Estimates, from a fitted model

# ML-estimated forbidden gap [electron volts]; ML-estimated static dielectric constant; ML-estimated enthalpy of formation [eV/atom]
CoTl₄Br₆ 2.70 14.2 -0.83
AgAuO4 (P21/m) 1.29 9.8 0.01
CsPbBr0.55Cl2.45 2.85 25.4 -1.62
In₀.₉₆Ga₀.₀₄Sb 0.22 17.0 -0.15
La₂SeO₆ 4.61 14.5 -2.68
BiSBr₀.₇₈Cl₀.₂₂ 1.87 45.9 -0.60
TiK₂Br₆ 1.76 9.7 -1.70
Bi₂S₂.₉₇Se₀.₀₃ 1.24 79 -0.30
Ag₃Sb₀.₀₈As₀.₉₂S₃ 2.05 21.8 -0.17
BiYSbBrO₄ 2.19 24.1 -2.15
In3.68Ga0.32Se3 (Pnnm) 0.77 25.6 -0.48
BaKAsS₄ 2.93 9.8 -1.21
Ba₂PrCl₂.₁Br₄.₉ 5.56 9.9 -2.60
KCuAl2S4 3.21 8.1 -1.31
In₆MgK₆Te₄S₉ 2.48 9.8 -1.05
CuY₃₈O₅₈ 4.35 12.2 -3.89
Ga2HgGeSe6 2.00 13.3 -0.55
SnCu₂CoO₄ 1.88 9.5 -1.24
Fe₀.₁₇ZrSe₁.₉₉O₀.₀₁ 0.42 28.7 -1.43
Ga₁.₉₇Si₀.₀₃O₃ 5.07 11.1 -2.28
Cs2NiSn3Se8 (P212121) 1.27 11.1 -0.70
CdCsI₃ 3.25 8.6 -1.18
SnPb₂S₄ 1.21 57 -0.49
Rb3TbCl6 6.39 6.1 -2.42
SnCaK₂O₄ (I4̄2m) 4.07 10.5 -2.26
ZnSc₂S₀.₁₇Se₃.₈₃ (Fd3̄m) 1.43 15.0 -1.60
Ga₃LaSe₆ 2.21 14.4 -1.15
Rb₀.₁InCu₀.₉S₂ 1.56 12.1 -0.65
C₂N₂O₃ 3.81 3.42 -0.06
Rb₀.₁Cs₁.₉HfF₆ 9.64 6.6 -3.69
Cs2PtS2 1.91 8.7 -1.08
Nb₄K₈Sb₁₀Se₂₅ 1.30 27.0 -0.72